formula	symmetry	system	functional	result
C6H14N4O6	P21/c	-	ML-r2SCAN+rVV10 shifted to the HSE06 gap	long-wavelength birefringence 0.198
Nb2VAlBe8	#191	-	ML-DFT-r2SCAN	luminous transmittance of a 10 nm thick film 22.9 %
K4PO4(OH)	#62	-	ML-DFT-r2SCAN	longitudinal sound velocity 4.97 km s⁻¹
Ti3Ni4Sb4	#121	-	ML-DFT-r2SCAN	maximum longitudinal piezoelectric modulus e 0.45 C/m2
CuWO4	Pc	-	ML-r2SCAN+U+rVV10	predicted smallest valence-to-conduction band separation at the same k-point 1.75 eV
Sr2Ag3PtGa4	P-4m2	-	ML-DFT-r2SCAN	plasma frequency along the direction where it is lowest 3.38 eV
Be2SSe	#115	-	ML-DFT-r2SCAN	maximum thickness-shear electromechanical coupling coefficient k² 1.5 %
ScZr2V3N3	P4/nmm	-	ML-DFT-r2SCAN	V/N 12.6 A^3/atom
SrNi2In9	#191	V_Sr (q = 0)	ML-DFT-r2SCAN	vacancy-induced change in total magnetic moment 0.000 μ_B
HfTiPd4	#12	-	ML-DFT-r2SCAN	Pugh's ductility index (B/G) 3.84
NaCu2Br6	#12	-	ML-r2SCAN+U+rVV10	J_s 0.036 T
RbCdZrF7	#63	-	ML-r2SCAN shifted to the HSE06 gap	real part of the complex refractive index at 589 nm 1.50
Hf14Nb2As7C8Se	#38	-	ML-DFT-r2SCAN	predicted E_g (with SOC) 0.00 eV
K3CoN2	#62	-	ML-DFT-r2SCAN	largest on-site spin moment (sphere-integrated) 1.91 μ_B
TlSeI	Pnma	at 300 K	ML-r2SCAN+rVV10	Γ_4ph as a percentage of Γ_total for heat-carrying phonons 22.4
V2PtAl	P4/mmm	-	ML-DFT-r2SCAN	absorptive part of the interband relative permittivity at 1 eV 28.5
Tb4Dy3Al5Te6Pd12	#166	-	ML-DFT-r2SCAN	ρ × λ (worst axis) 86 ×10⁻¹⁶ Ω m²
Li6V5Fe5Ge10Pd10	Pmn21	-	ML-DFT-r2SCAN	abs((N_↑ − N_↓)/(N_↑ + N_↓)) at E_F 0.7 %
Ca4GaO(LaO3)3	Cm	-	ML-DFT-HSE06	predicted E_g (with SOC) 5.05 eV
Y6Bi2SiSe3	#12	-	ML-r2SCAN+rVV10	heat of formation with spin-orbit effects included -1.58 eV atom⁻¹
Ca5Zn4Sn	P4/mmm	-	ML-DFT-r2SCAN	heat of formation with spin-orbit effects included -0.33 eV atom⁻¹
ZrSi8N12	#11	-	ML-DFT-r2SCAN	V/N 10.8 A^3/atom
C26H24P2S4	#2	-	ML-r2SCAN+rVV10 shifted to the HSE06 gap	birefringence (λ = 589 nm) 0.57
KYGeCl6	#163	-	ML-r2SCAN+rVV10	ΔE(VB1–VB2) 0.000 eV